Mg2SeS [Pnma], (021) surface by ML-r2SCAN+D4 → surface energy per unit area 0.59 J m⁻²
amorphous Si57Al43 oxynitride with 11% N by ML-r2SCAN meta-GGA (remark: a learned potential made the glass) → dielectric constant κ (static) 6.01
a-Sc0.8La0.2O1.5–GaN interface by ML-r2SCAN with hybrid band edges (remark: a learned potential made the glass; this method failed a lab check) → conduction band offset (Sc0.8La0.2O1.5 minus GaN) 1.73 eV
amorphous Sb46Se18Zr36 by ML-r2SCAN+rVV10 (remark: a learned potential made the glass) → formation energy E_f -0.56 eV per atom
GeS monolayer supported on Mo(100) by ML-r2SCAN+rVV10 → ideal work of separation (unrelaxed) 5.14 J m⁻²
amorphous Si29Se42S29 by ML-r2SCAN+rVV10 (remark: a learned potential made the glass) → Young modulus 11.8 GPa
FeZr2C2 [No. 166] by an ML model of the bands' velocities (r2SCAN, with PBEsol's spin-orbit correction) → unscreened plasma frequency ωp from the r²SCAN functional 2.57 eV
Mg2Zn4Sn3Te12 [No. 82] by ML-r2SCANh → total (electronic + ionic) dielectric constant 11.1